ML-r2SCAN+rVV10 predicts that Ba4MgTe5(3 1 0) surface (space group I4/m, no. 87) has an ionization potential (IP) of 4.50 eV.

ML-r2SCAN gives the (010) surface of Na3ZrF7 (space group Cm) an ionization potential (IP) of 8.08 eV.

ML-r2SCAN gives Al6Na8H2Si6O27(0 1 -1) surface (space group P1, no. 1) an ionization potential (IP) of 5.49 eV.

ML-r2SCAN gives the (010) surface of SrCd2As2 (space group Fmm2) an ionization potential (IP) of 4.04 eV.

ML-r2SCAN gives SiC(10-13) surface (space group P6_3mc, no. 186) an ionization potential (IP) of 5.28 eV.

ML-r2SCAN predicts that FeLiSi2O6 clinopyroxene(1 2 -1) surface (space group P2_1/c, no. 14) has an ionization potential (IP) of 6.72 eV.

ML-r2SCAN predicts that NbTaNdLaO8(1 0 0) surface (space group P2_1/c, no. 14) (remark: 4f levels left out) has an ionization potential (IP) of 6.53 eV.

ML-r2SCAN+U+rVV10 gives Ba7ThB6O18(11-23) surface (space group R-3, no. 148) an ionization potential (IP) of 4.58 eV.

ML-r2SCAN gives V2Ba2F11(20-21) surface (space group P3_2, no. 145) an ionization potential (IP) of 5.52 eV.

ML-r2SCAN gives MgKSb(0 0 1) surface (space group P4/nmm, no. 129) an ionization potential (IP) of 2.37 eV.

ML-r2SCAN predicts that AgRhK2H6(10-12) surface (space group P-3m1, no. 164) has an ionization potential (IP) of 4.31 eV.

ML-r2SCAN gives the (11-20) surface of ZnSe (space group P63mc) an ionization potential (IP) of 6.01 eV.

ML-r2SCAN predicts that Ga3Y2GdO9(11-20) surface (space group P6_3cm, no. 185) has an ionization potential (IP) of 6.03 eV.

ML-r2SCAN predicts that Ba2BrF3(0 0 1) surface (space group P4/nmm, no. 129) has an ionization potential (IP) of 7.72 eV.

ML-r2SCAN+rVV10 predicts that PaSe4B(1 0 0) surface (space group C2/m, no. 12) has an ionization potential (IP) of 5.89 eV.

ML-r2SCAN+rVV10 gives YNdTe3(0 1 3) surface (space group Pnma, no. 62) (remark: 4f levels left out) an ionization potential (IP) of 5.15 eV.

ML-r2SCAN predicts that GaRbK2P2(0 1 0) surface (space group Ibam, no. 72) has an ionization potential (IP) of 1.80 eV.

ML-r2SCAN predicts that the (100) surface of SiS2 (space group I41md) has an ionization potential (IP) of 6.24 eV.

ML-r2SCAN+rVV10 predicts that the (130) surface of SrLaAuSeS2 (space group Cmcm) has an ionization potential (IP) of 4.49 eV.

ML-r2SCAN gives InLiO2(01-12) surface (space group R-3m, no. 166) an ionization potential (IP) of 5.95 eV.

ML-r2SCAN predicts that BeGeSbP(1 3 -1) surface (space group Cc, no. 9) has an ionization potential (IP) of 5.04 eV.

ML-r2SCAN+U+rVV10 gives CoZn3O4(1 1 0) surface (space group Pmn2_1, no. 31) an ionization potential (IP) of 5.64 eV.

ML-r2SCAN+D4 predicts that SrCl2(1 0 1) surface (space group P4_2/mnm, no. 136) has an ionization potential (IP) of 7.38 eV.

ML-r2SCAN+U+rVV10 gives CrMgO4(1 1 -2) surface (space group C2/c, no. 15) an ionization potential (IP) of 8.02 eV.